| Formula | Symmetry | Theory | Result |
|---|---|---|---|
| CsNaC<sub>2</sub> | Pnma | ML-r²SCAN | m<sub>e</sub>* 1.3 m_e |
| TlLuO<sub>2</sub> | P2<sub>1</sub>3 | ML-GGA-PBEsol | enthalpy of formation -2.4 eV atom⁻¹ |
| TiTa(VO<sub>4</sub>)<sub>3</sub> | R3c | ML-r²SCAN | effective mass (holes) 5 m_e |
| CdAl<sub>2</sub>O<sub>4</sub> | Cmcm | ML-r2SCAN, quasi-harmonic to first order | α<sub>V</sub>/3 at room temperature (r2SCAN) 9 10⁻⁶/K |